1. Cs3AcU2Se6 [P-1, no. 2]: ML-r²SCAN+rVV10 shifted to the HSE06 gap direct absorption edge (α = 10 μm⁻¹) 1.43 eV
2. W22H27Cl2NBa [C2, no. 5]: ML-r²SCAN+rVV10 shifted to the HSE06 gap direct absorption edge (α = 10 μm⁻¹) 1.81 eV
3. PdC10N2H10Br2 [P-1, no. 2]: ML-r²SCAN+rVV10 shifted to the HSE06 gap direct absorption edge (α = 10 μm⁻¹) 4.28 eV
4. LiBiMgF6 [P-31c, no. 163]: ML-r²SCAN shifted to the HSE06 gap + SOC direct absorption edge (α = 10 μm⁻¹) 5.71 eV
5. C6H16Cl4CdN2 [C2/c]: ML-r²SCAN+rVV10 shifted to the HSE06 gap direct absorption edge (α = 10 μm⁻¹) 6.13 eV
6. B6H8Si4 [P1, no. 1]: ML-r²SCAN+rVV10 shifted to the HSE06 gap direct absorption edge (α = 10 μm⁻¹) 3.47 eV
7. Sn4GePI [I-4, no. 82]: ML-r²SCAN shifted to the HSE06 gap direct absorption edge (α = 10 μm⁻¹) 1.41 eV
8. BaPdReO6 [P312, no. 149]: ML-r²SCAN shifted to the HSE06 gap direct absorption edge (α = 10 μm⁻¹) 1.97 eV
9. Rb2LiLuH6 [P-3m1, no. 164]: ML-r²SCAN shifted to the HSE06 gap direct absorption edge (α = 10 μm⁻¹) 4.78 eV
10. Pb2VO(AsO4)2 [P2_1/c, no. 14]: ML-r²SCAN+U shifted to the HSE06 gap direct absorption edge (α = 10 μm⁻¹) 5.54 eV
11. K2HfI2Cl4 [C2/m, no. 12]: ML-r²SCAN+rVV10 shifted to the HSE06 gap direct absorption edge (α = 10 μm⁻¹) 4.31 eV
12. In2WO6 [P4_2/mnm, no. 136]: ML-r²SCAN shifted to the HSE06 gap direct absorption edge (α = 10 μm⁻¹) 4.31 eV
13. AtF [Cmcm, no. 63]: ML-r²SCAN shifted to the HSE06 gap + SOC direct absorption edge (α = 10 μm⁻¹) 2.75 eV
14. RbTaO3 [Fd-3m, no. 227]: ML-r²SCAN shifted to the HSE06 gap direct absorption edge (α = 10 μm⁻¹) 5.02 eV
15. CsBeP [C2/m, no. 12]: ML-r²SCAN+rVV10 shifted to the HSE06 gap direct absorption edge (α = 10 μm⁻¹) 3.08 eV
16. Ca3Mo2Si4F14 [C2/c, no. 15]: ML-r²SCAN+U shifted to the HSE06 gap direct absorption edge (α = 10 μm⁻¹) 3.37 eV
17. BaHfThBeN4 [P-1]: ML-r²SCAN shifted to the HSE06 gap direct absorption edge (α = 10 μm⁻¹) 3.19 eV
18. Sc2O2S [I4/mmm, no. 139]: ML-r²SCAN shifted to the HSE06 gap direct absorption edge (α = 10 μm⁻¹) 4.08 eV
19. CoTe2O6 [P321]: ML-r²SCAN+U shifted to the HSE06 gap direct absorption edge (α = 10 μm⁻¹) 3.53 eV
20. Mn2SnSiO6 [Pm, no. 6]: ML-r²SCAN+U shifted to the HSE06 gap direct absorption edge (α = 10 μm⁻¹) 5.11 eV
21. Cs3MnGe2F9 [P-3m1, no. 164]: ML-r²SCAN+rVV10 shifted to the HSE06 gap direct absorption edge (α = 10 μm⁻¹) 4.50 eV
22. Cd2TiPaO6 [R-3, no. 148]: ML-r²SCAN+U shifted to the HSE06 gap direct absorption edge (α = 10 μm⁻¹) 2.35 eV
23. SrFeSeF [P4/nmm, no. 129]: ML-r²SCAN shifted to the HSE06 gap direct absorption edge (α = 10 μm⁻¹) 2.13 eV
24. Cs2Y6N2Te7 [C2/m]: ML-r²SCAN+rVV10 shifted to the HSE06 gap direct absorption edge (α = 10 μm⁻¹) 2.65 eV
25. Rb2CuBr2Cl2 [Fmmm, no. 69]: ML-r²SCAN+rVV10 shifted to the HSE06 gap direct absorption edge (α = 10 μm⁻¹) 2.61 eV
26. Lu9Nb3Al10Ga2O38 [P-1, no. 2]: ML-r²SCAN+rVV10 shifted to the HSE06 gap direct absorption edge (α = 10 μm⁻¹) 3.43 eV
27. Bi2AlSe2BrCl4 [C2/c, no. 15]: ML-r²SCAN shifted to the HSE06 gap + SOC direct absorption edge (α = 10 μm⁻¹) 2.23 eV
28. Na6Ge2O7 [C2/c, no. 15]: ML-r²SCAN+rVV10 shifted to the HSE06 gap direct absorption edge (α = 10 μm⁻¹) 5.69 eV
29. LaBiO3 [Pnma, no. 62]: ML-r²SCAN shifted to the HSE06 gap + SOC direct absorption edge (α = 10 μm⁻¹) 3.91 eV
30. InBiO3 [R-3, no. 148]: ML-r²SCAN shifted to the HSE06 gap direct absorption edge (α = 10 μm⁻¹) 4.22 eV
31. LiCoBrCl3 [P1, no. 1]: ML-r²SCAN+U+rVV10 shifted to the HSE06 gap direct absorption edge (α = 10 μm⁻¹) 2.32 eV
32. La3Ga2AlO9 [P-3m1, no. 164]: ML-r²SCAN shifted to the HSE06 gap direct absorption edge (α = 10 μm⁻¹) 5.97 eV